Estimated by a model fitted to DFT

trigonal BaSb2O6(11-20) on top of tetragonal RbN3(112) by ML-estimated r2SCAN+rVV10 -> work per unit area to separate the interface into two free surfaces 0.7 J m-2
hexagonal LiPd(0001) on top of monoclinic Nb2Se3(10-1) by ML-estimated r2SCAN+rVV10 -> work per unit area to separate the interface into two free surfaces 1.7 J m-2
P63mc BeO(11-20) on R-3m NaHF2(11-20) by ML-estimated r2SCAN+rVV10 -> work per unit area to separate the interface into two free surfaces 0.8 J m-2
Pt(001)/Zr-ended SrZrO3(010) interface by ML-estimated r2SCAN+rVV10 (remark: this method failed a lab check: a work of adhesion's change between two substrates) -> reversible work per unit area to separate the interface into two free surfaces 1.6 J m-2
I4/mcm Ta2Ni(110) on P63/mmc Ru(0001) by ML-estimated r2SCAN+rVV10 -> work per unit area to separate the interface into two free surfaces 5.7 J m-2
hexagonal close-packed Lu(0001) on top of cubic SrHg(100) by ML-estimated r2SCAN+rVV10 -> work per unit area to separate the interface into two free surfaces 2.2 J m-2
Im-3m W(110) on P63/mmc Ti3Al(0001) by ML-estimated r2SCAN+rVV10 -> work per unit area to separate the interface into two free surfaces 5.4 J m-2
P-62m TaN(11-20) on R-3m CuRhO2(01-12) by ML-estimated r2SCAN+rVV10 (remark: this method failed a lab check: work of separation) -> work per unit area to separate the interface into two free surfaces 2.5 J m-2
tetragonal Ir3Si(101) on top of orthorhombic WTe2(001) by ML-estimated r2SCAN+rVV10 -> work per unit area to separate the interface into two free surfaces 1.3 J m-2
Pnma NiGe(101) on Fm-3m ZrO2(110) by ML-estimated r2SCAN+rVV10 (remark: this method failed a lab check: work of separation) -> work per unit area to separate the interface into two free surfaces 1.4 J m-2
tetragonal Nb4O5(101) on top of hexagonal ScTe(10-10) by ML-estimated r2SCAN+rVV10 -> work per unit area to separate the interface into two free surfaces 1.2 J m-2
tetragonal Ca4As2O(001) on top of cubic CsHgF3(100) by ML-estimated r2SCAN+rVV10 -> work per unit area to separate the interface into two free surfaces 2.6 J m-2